Estimated by a model fitted to DFT

- TaO2(101)/IrO2(100): surrogate r²SCAN+rVV10 work of separation 3.45 J/m²
- ZrH2(101)/Cr3C2(101): surrogate r²SCAN+rVV10 work of separation 3.16 J/m²
- FeAl6(001)/Sr(10-10): surrogate r²SCAN+rVV10 work of separation 1.77 J/m²
- TiSi2(111) [Fddd]/La2O2S(01-11): surrogate r²SCAN+rVV10 (remark: this method failed a lab check: work of separation) work of separation 0.84 J/m²
- Zr3O(0001)/In(101): surrogate r²SCAN+rVV10 work of separation 3.01 J/m²
- HfSi2(021)/FeCo(110): surrogate r²SCAN+rVV10 work of separation 3.92 J/m²
- Cu15Si4(100)/Mo5Si3(100): surrogate r²SCAN+rVV10 work of separation 4.1 J/m²
- PdHg(110)/RbLaO2(0001): surrogate r²SCAN+rVV10 (remark: this method failed a lab check: work of separation) work of separation 0.39 J/m²